Estimated by a model fitted to DFT

Q: What does surrogate r²SCAN+rVV10 give for Fm-3m Pb(100) on P63/mmc Ru(10-11)?
A: The work of separation per unit area is 2.7 J m⁻².

Task: estimate the surrogate r²SCAN+rVV10 result for Ba<sub>3</sub>TiS<sub>5</sub>(001) (I4/mcm)/OsP<sub>2</sub>(101) (Pnnm).
Answer: work of separation per unit area 1.2 J m⁻²

Q: What does surrogate r²SCAN+rVV10 give for Ag<sub>2</sub>O<sub>3</sub>(010) (Fdd2)/ZnS(110) (F-43m)?
A: The work of separation per unit area is 2.2 J m⁻².

Q: What does surrogate r²SCAN+rVV10 give for Be(0001) deposited on MgB-terminated MgB<sub>2</sub>(10−14) (aluminium diboride structure) (remark: this method has passed no lab check, and failed one on pairs that react)?
A: The interface separation energy is 2.4 J m⁻².

Q: What does surrogate r²SCAN+rVV10 give for Pm-3n Nb3Ge(111) on Im-3m K(110)?
A: The work of separation per unit area is 0.9 J m⁻².

Q: What does surrogate r²SCAN+rVV10 give for BiNbO<sub>4</sub>(010) (Pnna)/ZnSe(110) (F-43m)?
A: The work of separation per unit area is 0.4 J m⁻².

Q: What does surrogate r²SCAN+rVV10 give for AuSn(10-11) (P6<sub>3</sub>/mmc)/Lu(0001) (P6<sub>3</sub>/mmc)?
A: The work of separation per unit area is 3.1 J m⁻².

Q: What does surrogate r²SCAN+rVV10 give for LaAlO<sub>3</sub>(10-14) (R-3c)/SiGe(110) (F-43m)?
A: The work of separation per unit area is 2.4 J m⁻².

Task: estimate the surrogate r²SCAN+rVV10 result for Mo<sub>3</sub>Al<sub>2</sub>C(100) (P4<sub>1</sub>32)/KCl(100) (Fm-3m) (remark: this method failed a lab check: work of separation).
Answer: work of separation per unit area 0.5 J m⁻²

Task: estimate the surrogate r²SCAN+rVV10 result for BaNb<sub>4</sub>O<sub>6</sub>(100) (P4/mmm)/ThOSe(001) (P4/nmm) (remark: this method failed a lab check: work of separation).
Answer: work of separation per unit area 1.2 J m⁻²

Q: What does surrogate r²SCAN+rVV10 give for Li(110) deposited on Ta-terminated Ta<sub>2</sub>N(10−11) (ε-Fe2N structure) (remark: this method has passed no lab check, and failed one on pairs that react)?
A: The interface separation energy is 2.6 J m⁻².

Task: estimate the surrogate r²SCAN+rVV10 result for Sr<sub>3</sub>BiN(110) (Pm-3m)/B<sub>6</sub>P(10-11) (R-3m).
Answer: work of separation per unit area 1.3 J m⁻²

Q: What does surrogate r²SCAN+rVV10 give for CaZnF<sub>4</sub>(101) (I4<sub>1</sub>/a)/Mg<sub>2</sub>Sn(110) (Fm-3m)?
A: The work of separation per unit area is 1.6 J m⁻².

Q: What does surrogate r²SCAN+rVV10 give for CoGe<sub>2</sub>(201) (Cmce)/Ti<sub>3</sub>AlC<sub>2</sub>(0001) (P6<sub>3</sub>/mmc)?
A: The work of separation per unit area is 4.5 J m⁻².

Task: estimate the surrogate r²SCAN+rVV10 result for MnGa(001) (P4/mmm)/CoAl(110) (Pm-3m).
Answer: work of separation per unit area 4 J m⁻²

Task: estimate the surrogate r²SCAN+rVV10 result for Co<sub>2</sub>MnSi(111) (Fm-3m)/Ba<sub>3</sub>Nb<sub>2</sub>O<sub>8</sub>(0001) (R-3m) (remark: this method failed a lab check: work of separation).
Answer: work of separation per unit area 0.6 J m⁻²

Task: estimate the surrogate r²SCAN+rVV10 result for OsSb<sub>2</sub>(101) (Pnnm)/MoSe<sub>2</sub>(0001) (P6<sub>3</sub>/mmc).
Answer: work of separation per unit area 0.4 J m⁻²

Task: estimate the surrogate r²SCAN+rVV10 result for ScPt<sub>3</sub>(111) (Pm-3m)/NbGa<sub>3</sub>(101) (I4/mmm).
Answer: work of separation per unit area 3.6 J m⁻²

Task: estimate the surrogate r²SCAN+rVV10 result for Al<sub>3</sub>Sc(111) deposited on MgWO<sub>4</sub>(010) (wolframite structure) (remark: this method failed a lab check: a work of adhesion's change between two substrates).
Answer: interface separation energy 0.7 J m⁻²

Task: estimate the surrogate r²SCAN+rVV10 result for TiH<sub>2</sub>(112) (I4/mmm)/YNiSb(110) (F-43m) (remark: this method failed a lab check: work of separation).
Answer: work of separation per unit area 2.2 J m⁻²

Task: estimate the surrogate r²SCAN+rVV10 result for TaNi<sub>2</sub>(001) (I4/mmm)/NdScO<sub>3</sub>(100) (Pnma) (remark: this method failed a lab check: work of separation).
Answer: work of separation per unit area 2 J m⁻²

Q: What does surrogate r²SCAN+rVV10 give for V<sub>2</sub>AlC(0001) (P6<sub>3</sub>/mmc)/Al(100) (Fm-3m)?
A: The work of separation per unit area is 4.3 J m⁻².

Task: estimate the surrogate r²SCAN+rVV10 result for Ta<sub>4</sub>AlC<sub>3</sub>(0001) (P6<sub>3</sub>/mmc)/C(0001) (P6<sub>3</sub>/mmc).
Answer: work of separation per unit area 1.1 J m⁻²

Q: What does surrogate r²SCAN+rVV10 give for Hf(0001) on NbSi2(0001) (C40 structure) (remark: this method has passed no lab check, and failed one on pairs that react)?
A: The interface separation energy is 4.3 J m⁻².

Q: What does surrogate r²SCAN+rVV10 give for TlInS<sub>2</sub>(0001) (P6<sub>3</sub>/mmc)/ZnF<sub>2</sub>(100) (P4<sub>2</sub>/mnm)?
A: The work of separation per unit area is 0.3 J m⁻².

Task: estimate the surrogate r²SCAN+rVV10 result for Fm-3m Pt(111) on Pm-3m LaPb3(100).
Answer: work of separation per unit area 3.4 J m⁻²

Task: estimate the surrogate r²SCAN+rVV10 result for Ru(0001) deposited on Ti<sub>5</sub>Si<sub>3</sub>(10−10) (Mn5Si3 structure) (remark: this method has passed no lab check, and failed one on pairs that react).
Answer: interface separation energy 5.5 J m⁻²

Q: What does surrogate r²SCAN+rVV10 give for HoS(100) (Fm-3m)/BaCu<sub>4</sub>S<sub>3</sub>(010) (Cmcm) (remark: this method failed a lab check: work of separation)?
A: The work of separation per unit area is 0.9 J m⁻².

Task: estimate the surrogate r²SCAN+rVV10 result for F-43m ZnSe(110) on Pm-3m CsPbBr3(100).
Answer: work of separation per unit area 0.4 J m⁻²

Task: estimate the surrogate r²SCAN+rVV10 result for TlInSe<sub>2</sub>(110) (I4/mcm)/SrZnO<sub>2</sub>(101) (Pnma).
Answer: work of separation per unit area 0.8 J m⁻²

Q: What does surrogate r²SCAN+rVV10 give for Fd-3m ZrMo2(100) on P63/mmc Sr(0001)?
A: The work of separation per unit area is 2.1 J m⁻².

Q: What does surrogate r²SCAN+rVV10 give for Tc(10-11) (P6<sub>3</sub>/mmc)/WO<sub>3</sub>(001) (P4/nmm) (remark: this method failed a lab check: work of separation)?
A: The work of separation per unit area is 1.6 J m⁻².